crystal & symmetry & case & functional & frequency at which the normalised accumulated lattice thermal conductivity reaches 50% [1/cm] \\
\hline
Fr$_{4}$Co$_{3}$F$_{10}$ & P$\bar{1}$ & temperature: 300 K & ML-r2SCAN+U & 27.4 \\